C20H20N2O8Cu in No. 2 by ML-r²SCAN+rVV10 → K0 19.1 GPa
CaBaSi in No. 62, (101) surface plane, from the bulk band edges by ML-DFT-r2SCAN → VBM depth below vacuum 2.43 eV
interface of In0.0625Al0.9375As0.25Sb0.75 with ZnSTe (Te content 87.5%) grown on In0.0625Al0.9375Sb(001) by ML-HSE06 + SOC (remark: this method failed a lab check) → ΔEc (ZnS0.125Te0.875 relative to In0.0625Al0.9375As0.25Sb0.75) -0.02 eV
amorphous Ge44Ga30Si26 oxide by ML-r²SCAN+rVV10 (remark: a learned potential made the glass) → ΔE_form -2.09 eV/atom
CdBa3S4 in No. 121, (001) surface plane, from the bulk band edges by ML-DFT-HSE06 → VBM depth below vacuum 4.98 eV
glassy Ge-Te-As-Sb (27 at.% Te, 14 at.% As and 8 at.% Sb, balance Ge) by ML-r²SCAN+D3 (remark: a learned potential made the glass) → estimated bandgap without tail states 1.06 eV
C5H4O4 in No. 63 by ML-r²SCAN+rVV10 → effective mass of holes 4.7 m0
Bi4Mg5NaRb in No. 81, at a temperature of 300 K by ML-DFT-r2SCAN → phonon thermal conductivity of the isotopically pure crystal 1.03 W/m·K
glassy Se-Ge-Sb (30 at.% Ge and 4 at.% Sb, balance Se) by ML-DFT-r2SCAN (remark: a learned potential made the glass) → low-frequency dielectric constant 9.2
glassy P-H-Mg (11 at.% H and 9 at.% Mg, balance P, 2.262 g/cm3) by ML-r²SCAN+rVV10 (remark: a learned potential made the glass) → ΔE_form 0.03 eV/atom
CuNaKP in No. 11, S dopant on a P site, optimal growth conditions for forming the defect by ML-r²SCAN with HSE06 band edges (remark: further charges may be stable) → E_form (EF at midgap) 1.19 eV
BaCr3Ru4O14 in C2 by ML-DFT-r2SCAN → estimated E_gap 0.00 eV
Al4HgBi2As4Os2Se3 in R3m, (11-20) surface, from the bulk band edges by ML-DFT-HSE06 → VBM depth below vacuum 4.89 eV
Mo9H12N2O7Po in No. 2 by ML-r²SCAN+rVV10 → effective mass of holes 6.6 m0
LaGa2In2 in I4/mmm, (105) surface by ML-DFT-r2SCAN → surface energy per unit area 0.61 J/m2
InLiSiF6 in No. 149, migration of the F vacancy, ion charge: -1, path: the easiest by ML-HSE06 on a learned potential's paths → activation barrier for hopping 0.21 eV
Y4LaSb5 in No. 72 by ML-DFT-HSE06 → estimated E_gap 0.00 eV
FeAl2 in I4/mmm, (001) surface by ML-DFT-r2SCAN → r2SCAN-calculated adsorption energy E_ads for H2O -0.66 eV
BaAg2Sn2 in P4/nmm by ML-DFT-r2SCAN → electron-phonon resistivity at 300 K 23.7 μΩ cm
Al2BiGdO6 in No. 44, (130) surface plane by ML-r²SCAN+rVV10 → VBM depth below vacuum 5.96 eV
C7H3NO4Pb in No. 14 by ML-r²SCAN+rVV10 → formation energy per atom -0.53 eV/atom
ZnMg2 in No. 189 by ML-DFT-r2SCAN → Drude plasma energy ħΩ_p 6.10 eV
TaCr2 on AlGaSb2(001) by ML-DFT-r2SCAN → energy per unit interface area 1.05 J/m2
RbReF6 in R-3 by ML-r²SCAN and HSE06 → low-frequency dielectric constant 5.03
glassy zirconium tantalum niobium silicon oxide (Zr0.57Ta0.24Nb0.1Si0.09O2.17) by ML-r²SCAN+rVV10 (remark: a learned potential made the glass) → mass density (ρ) 5.77 g/cm^3
Pd(Sb) alloy at 500 K by ML-DFT-r2SCAN → Gibbs free energy of grain boundary segregation -0.38 eV
Fe(110) on Ta3N5(110) (pseudobrookite structure) by ML-r²SCAN+rVV10 with HSE06 band edges → ΦBn 0.33 eV
Fm-3m SrCl2(110) on P63/mmc MoTe2(0001), fit 2 by ML-r²SCAN+rVV10 with HSE06 band edges → ΔEv (SrCl2 relative to MoTe2) -2.22 eV
tetragonal BST50(110) [perovskite (100)]/B1 magnesium oxide (100) junction by ML-r²SCAN+rVV10 (remark: this method failed a lab check) → work of separation 2.03 J/m2
Rb2TlBO3 in Pnnm by ML-GW (G0W0 from r²SCAN) → estimated E_gap 4.61 eV
LiPbF3 in R3c, (01-12) surface by ML-r²SCAN+rVV10 → surface energy per unit area 0.56 J/m2
I4/mmm Sr4As2O(001) on I-42d CuAlS2(101) by ML-r²SCAN+rVV10 with HSE06 band edges → ΔEv (Sr4As2O relative to CuAlS2) 1.18 eV